Mg₆Ga₈AlSi₆Sc₃N₂₄ in #1 was studied in ML-HSE06 hybrid DFT, where its estimated VBM–CBM gap equals 4.48 eV. CaHgO₂ in #194 was studied in ML-HSE06 hybrid DFT, where its estimated VBM–CBM gap equals 3.74 eV. Within ML-DD-r2SCANH with spin-orbit coupling, K₃TlAuO₃F₃ in #39 is found to have an estimated VBM–CBM gap of 4.28 eV. FeNiPt₆Rh₆ in #8 was studied in ML-HSE06 hybrid DFT, where its estimated VBM–CBM gap equals 0.00 eV. Within ML-HSE06 hybrid DFT, Ba₂Sr₇Al₂At₃N₇ in #164 is found to have an estimated VBM–CBM gap of 1.82 eV. Nd₂Cd₆S₉ in #162 was studied in ML-HSE06 hybrid DFT (remark: 4f levels left out), where its estimated VBM–CBM gap equals 2.47 eV. Within an ML model of an optimally tuned hybrid, Cd(SbO₃)₂ in #205 is found to have an estimated VBM–CBM gap of 3.30 eV. Within ML-HSE06 hybrid DFT, V₄SiTc₆P₅ in #6 is found to have an estimated VBM–CBM gap of 0.00 eV. Within ML-HSE06 hybrid DFT, CaNiSn in Pnma is found to have an estimated VBM–CBM gap of 0.00 eV. CaMg3Sn2 in C2/m was studied in ML-HSE06 hybrid DFT, where its estimated VBM–CBM gap equals 0.00 eV. Within ML-GW (G0W0 from r2SCAN), KSmO2 in R-3m (remark: 4f levels left out) is found to have an estimated VBM–CBM gap of 6.11 eV. Rb16K7Rh8HgCl48 in Cm was studied in ML-HSEsol, where its estimated VBM–CBM gap equals 1.43 eV. Within ML-HSE06 hybrid DFT, Sr₂Ag₂SeSF₂ in #51 is found to have an estimated VBM–CBM gap of 2.15 eV. MgBe₃Te₄ in #6 was studied in ML-HSE06 hybrid DFT, where its estimated VBM–CBM gap equals 2.77 eV. Within ML-HSE06 hybrid DFT, K₁₂(AsO₅)(AsO₄)₃ in #1 is found to have an estimated VBM–CBM gap of 4.97 eV. Cs₃U₂NpSe₆ in #12 was studied in ML-HSE06 hybrid DFT, where its estimated VBM–CBM gap equals 0.73 eV. Within ML-HSE06 hybrid DFT, ordered Sc₀.₇₅Al₀.₂₅N in #217 is found to have an estimated VBM–CBM gap of 1.40 eV. Lu8MnFe3Cu4O20 in C2/c was studied in ML-HSE06 hybrid DFT, where its estimated VBM–CBM gap equals 2.33 eV. Within ML-HSE06 hybrid DFT, Y₃BiSb₂ in #164 is found to have an estimated VBM–CBM gap of 0.00 eV. Mg2VN3 in Cmce was studied in ML-HSE06 hybrid DFT, where its estimated VBM–CBM gap equals 2.57 eV. Li₃Tl₂I₅ in #12 was studied in ML-HSE06 hybrid DFT, where its estimated VBM–CBM gap equals 3.55 eV. Within ML-HSE06 hybrid DFT, Li₃Cr₈NpS₁₆ in #160 is found to have an estimated VBM–CBM gap of 1.56 eV. TlCrGeSe₃ in #11 was studied in ML-HSE06 hybrid DFT, where its estimated VBM–CBM gap equals 0.57 eV. NO₂ in #11 was studied in ML-HSE06 hybrid DFT, where its estimated VBM–CBM gap equals 3.48 eV. Cs₂In₂NiSn₂Te₉ in #69 was studied in ML-HSE06 hybrid DFT, where its estimated VBM–CBM gap equals 1.16 eV. CsOs₂O₆ in #2 was studied in ML-HSE06 hybrid DFT, where its estimated VBM–CBM gap equals 0.40 eV. Within ML-GW (G0W0 from r2SCAN), Ra2ScNbAs2O9 in R32 is found to have an estimated VBM–CBM gap of 4.92 eV. Ag₅Ge₂IrF₁₄ in #25 was studied in ML-HSE06 hybrid DFT, where its estimated VBM–CBM gap equals 1.98 eV. Within ML-HSE06 hybrid DFT, HgCdBr₃ in #12 is found to have an estimated VBM–CBM gap of 3.12 eV. Within ML-HSE06 hybrid DFT, Li₂RaThF₈ in #82 is found to have an estimated VBM–CBM gap of 9.26 eV. Na3YF6 in P21/c was studied in ML-HSE06 hybrid DFT, where its estimated VBM–CBM gap equals 9.25 eV. Tl2AgP3B4S12 in P1 was studied in ML-HSE06 hybrid DFT, where its estimated VBM–CBM gap equals 3.18 eV.